Estimates, from a fitted model

# ML-estimated melting temperature [kelvin]; ML-estimated formation enthalpy [eV atom⁻¹]; ML-estimated bulk modulus K [GPa]; ML-estimated highest phonon frequency [cm⁻¹]
Bi₂EuO₄ | 1284 -2.0 41 600
EuN₄O₇ (Pmn2₁, orthorhombic) | 528 -0.8 25 1700
Br₆K₃Sc (Fm3̄m, cubic) | 931 -2.0 15 250
BaSr6ZnSn4 | 1393 -0.65 32 170
BeLa | 1271 -0.02 46 340
La26Pd8In9 | 1140 -0.63 46 150
Br₃Cu | 416 -0.39 12 260
Ta₀.₉₈Nb₀.₀₂C₀.₉₈ | 4075 -0.75 350 600